Calculated results with some random noise added

We ran approximate HSE06 on a complex of N occupying one S site and the S vacancy at nearest-neighbour separation in 2H-MoS2 in P63/mmc and found that its neutral binding energy is 1 eV.

When diffusing Zr interstitials with charge +2 in ZnSe in F-43m (zinc-blende, unpaired electrons: 2) is calculated with approximate HSE06 (remark: The search reached its limit of time before it had tried every likely hop, so a lower path is likelier than usual; If the spin changes on the way, to 0 unpaired electrons, the barrier in r2SCAN could be as low as 0.74 eV; If the spin changes on the way, to 0 unpaired electrons, the barrier in HSE06 could be as low as 0.90 eV), the migration barrier (in all three dimensions) is 1.52 eV.

We ran approximate HSE06 on Mg on Si's site next to Ti on Si's site in β-Si3N4 (remark: the host may rearrange around Mg_Si–Ti_Si(+1)) and found that its complex binding energy with E_F at the valence band's top is 1.06 eV.

We ran approximate HSE06 on interstitial C next to interstitial C in diamond and found that its binding energy when E_F lies at the valence band's top is 5.25 eV.

We ran approximate HSE06 on magnesium on the hafnium site paired with a Sc_Hf substitution in Hf0.5Zr0.5O2 in hafnia's polar orthorhombic form, with Hf and Zr in alternate (001) planes (remark: the host may rearrange around Mg_Hf–Sc_Hf(0)) and found that its transition level above valence band (0/-1) is 0.85 eV.

When C on Si's site next to Mg on Si's site in α-quartz SiO2 in P3221 is calculated with approximate HSE06 (remark: C_Si–Mg_Si can rearrange into a lower defect; some electrons of C_Si(-2) may be the host's own; the host may rearrange around C_Si(-2)), the binding energy evaluated at the conduction band's bottom is 0.56 eV.

When the Sc_Zr-Ta_Zr pair in monoclinic ZrO2 is calculated with approximate HSE06, the position of the +1/0 level above the VBM is 0.66 eV.

When a nearest-neighbor pair of Zn substituting for Al and Cl substituting for O in α-Al2O3 in R-3c is calculated with approximate HSE06, the binding energy (positive if they attract) (between neutral defects) is 7.7 eV.

We ran approximate HSE06 on C on Si's site next to N on C's site in 4H-SiC and found that its binding energy (Fermi level at the conduction band's bottom) is 2.18 eV.

We ran approximate HSE06 on substitutional N on the O sublattice next to Y on the Ge site in α-quartz GeO2 in P3121 (remark: N_O–Y_Ge can rearrange into a lower defect; Y_Ge can rearrange into a lower defect) and found that its charge-neutral pair binding energy is 1.3 eV.

When the C_Ga-In_Ga complex in wurtzite GaN is calculated with approximate HSE06, the binding energy associated with C_Ga(+1) + In_Ga(0) + e⁻ → C_Ga–In_Ga(0) is 0.24 eV.

When a complex of one Hf atom in place of a host Al atom and a single Zn atom replacing Al at nearest-neighbour separation in wurtzite AlN is calculated with approximate HSE06, the position of the 0/-1 level above the VBM is 5.3 eV.

We ran approximate HSE06 on a nearest-neighbor pair of a missing lanthanum atom and substitutional fluorine on the oxygen sublattice in rhombohedral LaAlO3 in R-3c and found that its binding energy (positive if they attract) (between neutral defects) is 5.56 eV.

When the first-neighbour pair formed by the N_O substitutional defect and the N_O substitutional defect in InGaZnO4 in P2/m (an ordered alloy) is calculated with approximate HSE06 (remark: N_O–N_O(+4) can rearrange into a lower defect; N_O–N_O(+4) may not be converged; N_O(+4) may not be converged), the energy lowering upon pairing, N_O(0) + N_O(+4) → N_O–N_O(+4) is 3.04 eV.

When one N atom in place of a host O atom adjacent to the Mg_In substitutional defect in bixbyite In2O3 in Ia-3 is calculated with approximate HSE06 (remark: at or just beyond a band edge in HSE06), the -1/-2 level relative to the VBM is 2.81 eV.

We ran approximate HSE06 on interstitial H in the first coordination shell of La at a site normally held by Ca in CaF2 in Fm-3m and found that its neutral complex dissociation energy is 3.52 eV.

We ran approximate HSE06 on a vacancy of Hf next to interstitial H in monoclinic HfO2 (remark: the host may rearrange around v_Hf–H_i(0); the host may rearrange around v_Hf(0)) and found that its binding energy (positive if they attract) (between neutral defects) is 4.81 eV.

When N substituting for O next to N in place of one O atom in hexagonal La2O3 is calculated with approximate HSE06 (remark: a level of N_O–N_O may be missing), the transition level above valence band (+2/-2) is 3.68 eV.

We ran approximate HSE06 on a gallium vacancy beside the arsenic vacancy in zinc-blende GaAs (remark: v_As can rearrange into a lower defect; v_Ga can rearrange into a lower defect) and found that its neutral complex dissociation energy is 3.23 eV.

When a nearest-neighbor pair of a vacant yttrium site and nitrogen on the oxygen site in bixbyite Y2O3 is calculated with approximate HSE06, the pair binding energy at total charge 0 is 4.75 eV.

We ran approximate HSE06 on the F_O-N_O complex in zircon-type HfSiO4 and found that its defect-pair binding energy for F_O(+1) + N_O(0) → F_O–N_O(+1) is 0.41 eV.

When diffusing As interstitials with charge +3 in rock-salt MgO is calculated with approximate HSE06, the migration energy (in all three dimensions) is 1.89 eV.

We ran approximate HSE06 on the Cl_Te-V_Te complex in cubic CdTe (remark: the host may rearrange around Cl_Te–v_Te(-1)) and found that its association energy for Cl_Te(+1) + v_Te(0) + 2 e⁻ → Cl_Te–v_Te(-1) is 0.41 eV.

When a vacant Sb site paired with a single Ga atom replacing Sb at nearest-neighbour distance in zinc-blende GaSb in F-43m is calculated with approximate HSE06 (remark: Ga_Sb–v_Sb(0) may not be converged; Ga_Sb–v_Sb can rearrange into a lower defect; Ga_Sb(0) may not be converged; v_Sb can rearrange into a lower defect), the neutral complex dissociation energy is 1.17 eV.

When substitutional P on the Te site in the first coordination shell of P occupying one Te site in ZnTe in F-43m is calculated with approximate HSE06, the binding energy (Fermi level at mid-gap) is -0.33 eV.

When the -3 state of the B_Ga–V_Ga complex in zinc-blende GaP is calculated with approximate HSE06 (remark: The lowest form's or the saddle's largest moves, in the smaller cell and then in HSE06, add up to over 0.8 Å, so HSE06's value is less sure), the kinetic barrier to long-range diffusion (in all three dimensions) is 3.35 eV.

When a Ga atom occupying a Ge site next to an In atom occupying a Ge site in germanium is calculated with approximate HSE06, the energy released by the reaction Ga_Ge(-1) + In_Ge(-1) + 2 h⁺ → Ga_Ge–In_Ge(0) is -0.54 eV.

When a complex of N in place of one S atom and a S vacancy in 2H-WS2 in P63/mmc is calculated with approximate HSE06, the transition level below conduction band (0/-1) is 0.49 eV.

We ran approximate HSE06 on substitutional arsenic on the boron sublattice next to beryllium at a boron site in cubic BAs and found that its binding energy at E_F = the valence band's top is 1.31 eV.

When an oxygen interstitial beside a silicon vacancy in zinc-blende SiGe in F-43m (an ordered alloy) is calculated with approximate HSE06 (remark: v_Si–O_i(-2) can rearrange into a lower defect), the binding energy with the Fermi level at the conduction band's bottom is 0.85 eV.

We ran approximate HSE06 on the 1NN complex of N occupying one B site with substitutional N on the B site in hexagonal BN and found that its depth of the +2/+1 level below the CBM is 4.95 eV.

When Na at a Cu site paired with a Zn_Cu substitution in Cu2O in Pn-3m is calculated with approximate HSE06, the binding energy (positive if they attract) (Na_Cu(0) + Zn_Cu(+1) → Na_Cu–Zn_Cu(+1)) is 0.14 eV.